{"compound": "TaOCl3", "space_group": "Cmcm", "method": "ML-r2SCAN+rVV10", "electron band mass [mₑ]": 1.22}
{"compound": "C17H15N5O2", "space_group": "P1", "method": "ML-r2SCAN+rVV10", "electron band mass [mₑ]": 7.7}
{"compound": "In6IBr5", "space_group": "C2/m", "method": "ML-r2SCAN+rVV10", "electron band mass [mₑ]": 0.33}
{"compound": "Mn4CdO5", "space_group": "I4/m", "method": "ML-r2SCAN", "electron band mass [mₑ]": 0.29}
{"compound": "Ba2SiTe2Se2", "space_group": "P2_1/m", "method": "ML-r2SCAN+rVV10", "electron band mass [mₑ]": 0.62}
{"compound": "PuTlK2Cl8", "space_group": "P-1", "method": "ML-r2SCAN+rVV10", "electron band mass [mₑ]": 15.9}
{"compound": "C16H24B2Ge2", "space_group": "P-1", "method": "ML-r2SCAN+rVV10", "electron band mass [mₑ]": 3.0}
{"compound": "Ge3PtO8", "space_group": "R-3m", "method": "ML-r2SCAN+U+rVV10", "electron band mass [mₑ]": 0.83}